ML estimates for known or invented materials:

Calculations on Pd₁₄ZnY in P4/mmm with ML-r²SCAN yield a reflectivity (650 nm) of 65.7 %.
Calculations on Ta3NbW4S16 in Pm with ML-r²SCAN+rVV10 (remark: probably metallic, and in good metals electrons carry most of the heat) yield a κ_ph,min of 0.674 W m-1 K-1.
With ML-r²SCAN+rVV10, we obtain for Ba₂LaZr₃Bi₂ in Pbam a resistivity scaling figure of merit ρλ for the best axis of 26.9 ×10⁻¹⁶ Ω m².
With ML-r²SCAN, we obtain for PdSr2LaSn in P4/mmm an atomization energy per atom of 3.60 eV per atom.
With ML-r²SCAN + spin-orbit coupling, we obtain for ordered Cs₀.₅Rb₀.₅BaPaO₄ in P2₁ a conduction-band spin splitting of 9.8 meV.
Calculations on Ti₆O₁₁(OH)₂ in C2/m with ML-r²SCAN yield a Θ_D of 496 K.
Calculations on FeMg2 in P-3m1 with ML-r²SCAN yield a reflectivity (550 nm) of 62.7 %.
Calculations on Sr₂Ca₃InSn₄ in P4̄m2 with ML-r²SCAN yield a Young's modulus E of 46.9 GPa.
With ML-r²SCAN, we obtain for Nb4Au2CN in P-3m1 an E_coh (SOC) of 6.22 eV per atom.
With ML-r²SCAN, we obtain for Y₅Co₄ in C2/m a ratio of absorption cross-section to particle volume for a small sphere suspended in water at wavelengths of 400 to 700 nm of 15.2 μm²/μm³.
With ML-r²SCAN, we obtain for SrBVO₅ in P3₂21 a valence-band hole effective mass within the ab plane of 4.4 m₀.
With ML-r²SCAN+rVV10, we obtain for Cs5K5Ag2Se2O4 in P4/mmm a VB1–VB2 splitting of 0.001 eV.